Approximate values from a learned model for materials that may not exist (not calculations):

crystal	symmetry	functional	refractive index at a wavelength of 589 nm
monoclinic K2Cr2O7 (bichromate of potash)	C2/c	ML-r2SCAN shifted to the HSE06 gap	2.0
Lu5GaO9	P-1	ML-r2SCAN shifted to the HSE06 gap	1.9
Zn2PI	I-42d	ML-r2SCAN+rVV10 shifted to the HSE06 gap	2.7
monoclinic Fr2BaSbPtF14	P2	ML-r2SCAN shifted to the HSE06 gap	1.6
trigonal ordered ScI0.5Cl2.5	P321	ML-r2SCAN+U+rVV10 shifted to the HSE06 gap	2.0
monoclinic CuCNH2S2	P2/c	ML-r2SCAN shifted to the HSE06 gap	2.5
trigonal FeInSrF6	P-31c	ML-r2SCAN+U shifted to the HSE06 gap	1.7
monoclinic GdB2O4F	P2_1/c	ML-r2SCAN shifted to the HSE06 gap	1.7
monoclinic C8H16N4O5	P2_1	ML-r2SCAN+rVV10 shifted to the HSE06 gap	1.6
Nd2Zr2O7	P21/c	ML-r2SCAN shifted to the HSE06 gap	2.0
orthorhombic ordered Ba0.5Ca0.5RaCdSbAs	Cmc2_1	ML-r2SCAN+rVV10 shifted to the HSE06 gap	4.0
triclinic C19H15TaO4	P-1	ML-r2SCAN+rVV10 shifted to the HSE06 gap	2.0
Ba2PaWO6	Fm-3m	ML-r2SCAN+U shifted to the HSE06 gap	2.4
cubic CsMgBr3 (caesium magnesium bromide)	Pm-3m	ML-r2SCAN+rVV10 shifted to the HSE06 gap	1.9
rhombohedral VTaFe2O6	R3	ML-r2SCAN+U shifted to the HSE06 gap	2.5
hexagonal Pb3BO7V	P6_3mc	ML-r2SCAN shifted to the HSE06 gap	2.2